Surrogate-model predictions

With estimated r2SCAN+rVV10, we obtain for P42/mnm RuO2(100) deposited on Pnma Ni2Si(001) a work of separation of 2.82 J/m².
With estimated r2SCAN+rVV10, we obtain for I41/amd YSi2(001) on Pbcn Rh2S3(100) (remark: this method failed a lab check: work of separation) a work of separation of 1.82 J/m².
With estimated r2SCAN+rVV10, we obtain for P42/mnm IrO2(110) deposited on Pnma ThS2(100) (remark: this method failed a lab check: work of separation) a work of separation of 1.96 J/m².
With estimated r2SCAN+rVV10, we obtain for Pm-3m SrZrO3(110) on Fm-3m SrF2(110) a work of separation of 1.01 J/m².
Calculations on R-3m PtTe(0001) deposited on Fm-3m SrTe(100) with estimated r2SCAN+rVV10 (remark: this method failed a lab check: work of separation) yield a work of separation of 0.46 J/m².
With estimated r2SCAN+rVV10, we obtain for Cmcm ScGe2(010) deposited on F-43m ScAuSn(110) (remark: this method failed a lab check: work of separation) a work of separation of 2.17 J/m².
With estimated r2SCAN+rVV10, we obtain for P-3m1 PtSe2(0001) on I4/mmm NbPd3(112) a work of separation of 1.64 J/m².
Calculations on P6/mmm VB2(10-12) on P-421m BaS3(001) with estimated r2SCAN+rVV10 (remark: this method failed a lab check: work of separation) yield a work of separation of 2.65 J/m².
Calculations on Fm-3m TaC(100) on Fdd2 Y3Ge5(011) with estimated r2SCAN+rVV10 yield a work of separation of 1.48 J/m².
With estimated r2SCAN+rVV10, we obtain for Nb(110) on GeO2(101) (rutile structure) (remark: this method failed a lab check: a work of adhesion's change between two substrates) a work of separation of 4.52 J/m².
Calculations on C2/m CuAl(001) deposited on P4/mmm TiAl(001) with estimated r2SCAN+rVV10 yield a work of separation of 4.65 J/m².
With estimated r2SCAN+rVV10, we obtain for R-3m RbSmO2(10-14) deposited on Fm-3m KCl(110) a work of separation of 0.4 J/m².
With estimated r2SCAN+rVV10, we obtain for F-43m GaAs(111)B deposited on Fm-3m Mg2Sn(111) a work of separation of 1.28 J/m².
With estimated r2SCAN+rVV10, we obtain for Pm-3m YPd3(100) on Fm-3m SrS(100) (remark: this method failed a lab check: work of separation) a work of separation of 1.61 J/m².
Calculations on Fm-3m VH2(110) deposited on Fm-3m BaF2(111) with estimated r2SCAN+rVV10 (remark: this method failed a lab check: work of separation) yield a work of separation of 0.78 J/m².
Calculations on P4/mmm FePt(001) on I41/a AgTcO4(112) with estimated r2SCAN+rVV10 (remark: this method failed a lab check: work of separation) yield a work of separation of 2.28 J/m².